Estimates, from a fitted model

For each compound: ML-estimated forbidden gap [eV]; ML-estimated thermal conductivity [W m⁻¹ K⁻¹]; ML-estimated atomic volume Ω [Å³]; ML-estimated enthalpy of formation ΔH_f [eV/atom]; ML-estimated bulk modulus B [GPa]
BiOCl$_{0.68}$I$_{0.32}$: 2.14 0.90 21 -1.2 46
HCaN: 3.26 6.8 12.4 -0.9 52
CuC$_3$H$_3$S$_3$N$_3$O: 2.37 2.38 14.3 -0.07 14
HgAg$_2$SnRu$_2$O$_8$: 1.21 1.55 12.8 -1.0 140
LiGdS$_2$: 3.37 2.15 21 -2.1 50
AgSe$_2$: 0.94 5.9 23 -0.08 56
Y$_{2.75}$Ho$_{0.25}$AgSiS$_7$: 2.62 1.02 20 -1.7 72
InTi(CuTe$_2$)$_2$: 0.84 2.07 28 -0.42 36
Eu0.03Ba0.97TiO3: 3.24 3.86 12.8 -3.5 120
Cd0.79Mg0.21Se [F-43m]: 2.16 3.11 27 -0.9 52
TbLiSiO$_4$: 6.94 3.05 11.7 -3.4 120
Al$_{0.77}$Ga$_{0.23}$As$_{0.23}$Sb$_{0.77}$: 1.35 9.0 27 -0.32 60
Na2Te5: 0.88 0.75 33 -0.43 17
Al$_{0.43}$Ga$_{1.57}$O$_3$: 5.26 9.8 10.2 -2.5 190
Tb(AlS$_2$)$_3$: 2.86 1.40 21 -1.6 60
Rb2MnIn2Te6: 1.42 0.69 38 -0.69 17
MnBr$_{0.05}$F$_{0.95}$: 3.44 2.96 14.0 -2.1 67
Sc$_{0.95}$Lu$_{0.05}$F$_3$: 9.11 7.4 16.4 -4.3 63
Na$_2$S$_{4.25}$O$_{0.75}$: 2.43 1.23 22 -0.72 18
Rb2ZrCl4I2: 2.87 0.62 34 -2.0 13
LiPrH$_2$S$_2$O$_9$: 7.11 1.34 11.6 -2.1 53
Be$_3$Zn$_6$SbN$_5$: 1.48 4.78 11.7 -0.38 120
KInAs2O7: 4.14 2.82 14.7 -1.7 55
CsY$_3$Cu$_6$GeSe$_{10}$: 1.39 0.69 23 -1.0 47